Machine-learning estimates, not calculations

| Compound | Symmetry | System | Functional | Energy barrier for diffusion (excluding formation) [eV] |
|---|---|---|---|---|
| SiC | F-43m | Ca_int with charge +2, 3C | ML-r2SCAN | 2.24 |